Surrogate-model predictions

At the surrogate r²SCAN+rVV10 level, CaCN₂(01-12) [R-3m]/KCl(110) [Fm-3m] shows a work of separation per unit area of 0.35 J m-2.
At the surrogate r²SCAN+rVV10 level, Nb₅N₆(0001) [P6₃/mcm]/YAg(110) [Pm-3m] shows a work of separation per unit area of 2.08 J m-2.
According to surrogate r²SCAN+rVV10, Nb₅Se₄(110) [I4/m]/LaCuO₂(01-12) [R-3m] (remark: this method failed a lab check: work of separation) has a work of separation per unit area of 0.81 J m-2.
According to surrogate r²SCAN+rVV10, PdSi(101) [Pnma]/Mo(110) [Im-3m] has a work of separation per unit area of 3.84 J m-2.
According to surrogate r²SCAN+rVV10, Ru(10-10) [P6₃/mmc]/InGaO₃(0001) [P6₃/mmc] (remark: this method failed a lab check: work of separation) has a work of separation per unit area of 1.79 J m-2.
According to surrogate r²SCAN+rVV10, Al₃Sc(111) deposited on NbN(001) (remark: this method has passed no lab check, and failed one on pairs that react) has an interface separation energy of 1.78 J m-2.
According to surrogate r²SCAN+rVV10, Pd₂B(101) [Pnnm]/FeNi₃(111) [Pm-3m] has a work of separation per unit area of 3.69 J m-2.
According to surrogate r²SCAN+rVV10, Fm-3m Cu(111) on Fd-3m LaNi2(110) has a work of separation per unit area of 3.01 J m-2.
According to surrogate r²SCAN+rVV10, Pnma TiB(001) on Fm-3m SrS(100) (remark: this method failed a lab check: work of separation) has a work of separation per unit area of 1.26 J m-2.
At the surrogate r²SCAN+rVV10 level, KI(100) [Fm-3m]/CaMg₂N₂(10-11) [P-3m1] shows a work of separation per unit area of 0.27 J m-2.
According to surrogate r²SCAN+rVV10, Yb(111) [Fm-3m]/RbDyS₂(10-14) [R-3m] (remark: this method failed a lab check: work of separation) has a work of separation per unit area of 1.21 J m-2.
At the surrogate r²SCAN+rVV10 level, Cu₂ZnSnS₄(100) [I-4]/InGaP₂(001) [P-4m2] [zincblende (100)] shows a work of separation per unit area of 1.15 J m-2.